Estimates, from a fitted model

Columns: ML-estimated volume per atom [Å³]; ML-estimated bulk modulus [gigapascals]; ML-estimated melting point [K]
LiNb2Bi4BrO11, 14.78 67 1300
C8 Cl1 In1 O8, 15.65 15 590
Sr2GdIrO6, 13.91 150 2100
Ce2 Cu1 Li1 S4, 21.2 64 1700
K2Te4ZnSn, 33.0 18 1000
Ba6 F3 H4 N1 O2 Se1, 19.78 43 1200
Br10 N2 Rb1 Sm5, 29.3 26 1100
Ge1 O4 Pd3, 12.11 150 1400